Estimated by a model fitted to DFT

Calculations on a Mo_Ga-C_O pair in beta-gallia (space group C2/m) with ML-estimated HSE yield an Eb (isolated defects minus complex) for (C_O–Mo_Ga)³⁺ from C_O²⁺ + Mo_Ga⁺ of -0.03 eV.